compound, space group, case, theory, remark, result
Tl2CuBiS4, I-4, -, ML-r²SCAN+rVV10, -, electron effective mass 0.5 electron masses
B2 Rh1 Ti3, No. 109, (105) surface plane, ML-r2SCAN, -, surface energy 2.6 J/m²
Co1 Fe1 Li4 S4, No. 1, "(001) surface plane, from the bulk band edges", ML-HSE06, -, ionization energy 5.0 eV
Bi in W at 800 K, -, -, ML-r2SCAN, -, free energy of segregation to grain boundaries -2.3 eV
Re(0001) on C-ended Ti3AlC(111) (antiperovskite structure), -, -, ML-r²SCAN+rVV10, this method failed a lab check, work of separation 5.3 J/m²
stack with a mixed oxide of tungsten (75%) and zirconium (25%) between amorphous SiO2 and amorphous HfO2, -, -, ML-r2SCAN, a learned potential made the glass; this method failed a lab check; the HfO2 is largely crystalline, threshold shift -0.18 V
K2 Sb1 Se4 Y1, No. 10, -, ML-r²SCAN+rVV10, -, predicted band gap 1.6 eV
HfZrGe2O8, I-4m2, (112) surface, ML-r2SCAN, -, ionization energy 7.3 eV
KTaO3(110) on top of InGaAs2(100) [zincblende (110)], -, -, ML-r²SCAN+rVV10 with HSE06 band edges, -, valence offset (film less substrate) -3.6 eV
"SrTe(100)/bcc W(110) interface, lattice match 4", -, -, ML-r²SCAN+rVV10, this method failed a lab check, work of separation 1.4 J/m²
Fm-3m SrSe(100) on I4/mmm Ca4Bi2O(001), -, -, ML-r²SCAN+rVV10 with HSE06 band edges, -, valence offset (film less substrate) -2.2 eV
Ca3 Ho8 In1 Mg3 Na9, No. 8, "neutral Na-site vacancy, Na-rich", ML-r2SCAN, -, formation energy 0.5 eV
K2 P4 Sn1 Zn3, No. 8, Li atom occupying a Zn lattice site, ML-r²SCAN with HSE06 band edges, further charges may be stable, transition level above valence band (0/-1) 0.1 eV
RuAl(110)/In4Sn3O12(001) interface, -, -, ML-r²SCAN+rVV10, this method failed a lab check, work of separation 2.3 J/m²
Au(Se) alloy at 500 K, -, -, ML-r2SCAN, -, free energy of segregation to grain boundaries -0.5 eV
strontium hexahydroxocuprate(II), No. 14, -, ML-r²SCAN+U, -, electron effective mass 25 electron masses
amorphous Ga68Sn32 oxide, -, -, ML-r²SCAN+rVV10, a learned potential made the glass, density 5.8 g/cm³
Pd in Al at 500 K, -, -, ML-r2SCAN, -, free energy of segregation to grain boundaries -0.4 eV
Ca4 Mn5 Rh15 Sr6 Ti20, No. 115, "neutral Ti-site vacancy, Ti-rich", ML-r2SCAN, -, formation energy 1.7 eV
Co2 Cu3 Fe4 Zr18, No. 119, -, ML-r2SCAN, -, formation energy 0.0 eV per atom
Be1 C2 Sc2, No. 72, (010) surface plane, ML-r2SCAN, -, surface energy 1.5 J/m²
Sr3Au2In, P4/mmm, -, ML-r2SCAN, -, shear modulus 19 GPa
Ta(110) on ZnO(10−10) (wurtzite structure), -, -, ML-r²SCAN+rVV10 with HSE06 band edges, -, electron barrier -0.3 eV
SnC6P2H18Cl4, No. 14, -, ML-r2SCAN, -, mean lattice thermal conductivity with one isotope of each element at 300 K by the Boltzmann equation in r2SCAN 0.8 W/(m K)